Estimates from a network trained on simulations for real and hypothetical materials (not calculations).

We ran ML-DFT (r2SCAN) on a (0 1 0)-oriented surface of orthorhombic F₃O₃TcZn in #31 (from the bulk band edges) and found that its ionization energy is 8.88 eV.
When the (111) surface of Ge in Fd-3m (from the bulk band edges) is calculated with ML-DFT (r2SCAN), the ionization energy is 4.91 eV.
When a (1 0 -1)-oriented surface of monoclinic Na₂PtTe₃ in #12 (from the bulk band edges) is calculated with ML-r²SCAN+rVV10, the ionization energy is 4.68 eV.
When a (1 0 0)-oriented surface of orthorhombic P₄Sr₅ in #62 (from the bulk band edges) is calculated with ML-hybrid DFT (HSE06), the ionization energy is 2.72 eV.
We ran ML-hybrid DFT (HSE06) on the (310) surface of Hf3(BO3)4 in I-43d (from the bulk band edges) and found that its ionization energy is 8.84 eV.
When a (1 0 1)-oriented surface of monoclinic C₈H₁₂Cl₄N₄Sn in #14 (from the bulk band edges) is calculated with ML-hybrid DFT (HSE06), the ionization energy is 7.60 eV.
When the (010) surface of P2Se2S9 in Cc (from the bulk band edges) is calculated with ML-hybrid DFT (HSE06), the ionization energy is 6.64 eV.
When a (10-10)-oriented surface of hexagonal K₆MnO₄ in #186 (from the bulk band edges) is calculated with ML-hybrid DFT (HSE06), the ionization energy is 1.91 eV.
We ran ML-DFT (r2SCAN) on a (11-20)-oriented surface of rhombohedral Ca₄O₆Si in #167 (from the bulk band edges) and found that its ionization energy is 4.17 eV.
When the (11-1) surface of PSbO5 in C2/c (from the bulk band edges) is calculated with ML-DFT (r2SCAN), the ionization energy is 8.63 eV.
We ran ML-hybrid DFT (HSE06) on a (1 1 0)-oriented surface of tetragonal AsLiO₆W in #102 (from the bulk band edges) and found that its ionization energy is 9.18 eV.
When a (0 0 1)-oriented surface of triclinic Cd₇Fr₁₄MgSc₂Te₁₈ in #1 (from the bulk band edges) is calculated with ML-DFT (r2SCAN), the ionization energy is 3.67 eV.
We ran ML-hybrid DFT (HSE06) on a (1 0 2)-oriented surface of tetragonal indium orthovanadate in #141 (from the bulk band edges) and found that its ionization energy is 9.08 eV.
When a (0 0 1)-oriented surface of triclinic B₂O₄Sn in #2 (from the bulk band edges) is calculated with ML-r²SCAN+U, the ionization energy is 5.56 eV.
We ran ML-DFT (r2SCAN) on a (0 1 0)-oriented surface of orthorhombic B₆Ca₄O₁₃ in #45 (from the bulk band edges) and found that its ionization energy is 6.65 eV.
When a (1 1 0)-oriented surface of cubic AsRb₃Se₁₆ in #203 (from the bulk band edges) is calculated with ML-hybrid DFT (HSE06), the ionization energy is 5.36 eV.